Estimated by a model fitted to DFT

Os (0001)/anatase-structured TiO2 (001) interface by ML-r2SCAN+rVV10 (remark: this method failed a lab check: a work of adhesion's change between two substrates) → separation work 1.6 J m⁻²
FePt (001)/V2GaC (10-10) by ML-r2SCAN+rVV10 → ideal work of separation (W_sep) 3.1 J m⁻²
Ca(111) on Hf-ended SrHfO3(010) (orthorhombic perovskite structure) by ML-r2SCAN+rVV10 (remark: this method failed a lab check: a work of adhesion's change between two substrates) → separation work 1.3 J m⁻²
Ti3AlC2 (0001)/NiSi2 (110) by ML-r2SCAN+rVV10 → ideal work of separation (W_sep) 4.2 J m⁻²
fcc Co (111)/RuGa2 (111) by ML-r2SCAN+rVV10 (remark: this method failed a lab check: work of separation) → ideal work of separation (W_sep) 2.8 J m⁻²
Y5Ge3 (10-10)/SrHBr (001) by ML-r2SCAN+rVV10 (remark: this method failed a lab check: work of separation) → ideal work of separation (W_sep) 0.5 J m⁻²
hexagonal Co (0001)/MoP2 (010) by ML-r2SCAN+rVV10 → ideal work of separation (W_sep) 2.8 J m⁻²
Pbcn Mo2C(010) on Fm-3m ScSe(100) by ML-r2SCAN+rVV10 → ideal work of separation (W_sep) 2.3 J m⁻²
Hf3Ge2 (111)/Co2Si (001) by ML-r2SCAN+rVV10 → ideal work of separation (W_sep) 4.1 J m⁻²
Be (0001)/MgTiO3 (10−14) interface by ML-r2SCAN+rVV10 (remark: this method failed a lab check: a work of adhesion's change between two substrates) → separation work 1.1 J m⁻²
ScS (100)/hexagonal CdSe (11-20) by ML-r2SCAN+rVV10 (remark: this method failed a lab check: work of separation) → ideal work of separation (W_sep) 0.6 J m⁻²
CrB (111)/TaGe2 (10-10) by ML-r2SCAN+rVV10 → ideal work of separation (W_sep) 3.7 J m⁻²
Ir (110)/FeNi3 (110) by ML-r2SCAN+rVV10 → ideal work of separation (W_sep) 4.9 J m⁻²
Fe4N (110)/NaI (110) by ML-r2SCAN+rVV10 (remark: this method failed a lab check: work of separation) → ideal work of separation (W_sep) 0.7 J m⁻²
R3m NiS(11-20) on Pna21 ZnGeN2(010) by ML-r2SCAN+rVV10 (remark: this method failed a lab check: work of separation) → ideal work of separation (W_sep) 1.5 J m⁻²
Co2AlSi2 (01-11)/K2Te (111) by ML-r2SCAN+rVV10 (remark: this method failed a lab check: work of separation) → ideal work of separation (W_sep) 0.4 J m⁻²
MgF2 (100)/YF3 (010) by ML-r2SCAN+rVV10 → ideal work of separation (W_sep) 0.7 J m⁻²
Rb3AuO (110)/ZnSiAs2 (110) by ML-r2SCAN+rVV10 → ideal work of separation (W_sep) 0.4 J m⁻²
bcc W (110)/Ge (110) by ML-r2SCAN+rVV10 (remark: this method failed a lab check: work of separation) → ideal work of separation (W_sep) 3.5 J m⁻²
Pd2Ge (11-21)/LaFeO3 (110) by ML-r2SCAN+rVV10 (remark: this method failed a lab check: work of separation) → ideal work of separation (W_sep) 1.3 J m⁻²
MnPt (101)/ZrW2 (111) by ML-r2SCAN+rVV10 → ideal work of separation (W_sep) 4.6 J m⁻²
HfSe3 (001)/CuRhO2 (10-14) by ML-r2SCAN+rVV10 → ideal work of separation (W_sep) 0.3 J m⁻²
I4/mcm CuAl2(211) on P63/mmc La(0001) by ML-r2SCAN+rVV10 → ideal work of separation (W_sep) 2.6 J m⁻²
ZrIr3 (100)/LiGa (100) by ML-r2SCAN+rVV10 → ideal work of separation (W_sep) 3.9 J m⁻²
Ca3VN3 (100)/SiO2 (110) [I-42d] by ML-r2SCAN+rVV10 → ideal work of separation (W_sep) 2.3 J m⁻²
Im-3m V(100) on Fd-3m ZnCr2O4(100) by ML-r2SCAN+rVV10 (remark: this method failed a lab check: work of separation) → ideal work of separation (W_sep) 3.7 J m⁻²
IrGe (001)/B6O (01-12) by ML-r2SCAN+rVV10 (remark: this method failed a lab check: work of separation) → ideal work of separation (W_sep) 3 J m⁻²
GeSe (001)/La2Zr2O7 (110) by ML-r2SCAN+rVV10 → ideal work of separation (W_sep) 0.6 J m⁻²
Cs (100)/CsHgF3 (100) by ML-r2SCAN+rVV10 (remark: this method failed a lab check: work of separation) → ideal work of separation (W_sep) 2.3 J m⁻²
BaAl2O4 (0001)/Cu2O (111) by ML-r2SCAN+rVV10 → ideal work of separation (W_sep) 1.7 J m⁻²
P63/mcm Hf5Ge3(10-11) on Pm-3m MgAg(110) by ML-r2SCAN+rVV10 → ideal work of separation (W_sep) 2.2 J m⁻²
I4/mmm Hf3Te2(001) on P-6m2 MoC(10-10) by ML-r2SCAN+rVV10 → ideal work of separation (W_sep) 0.5 J m⁻²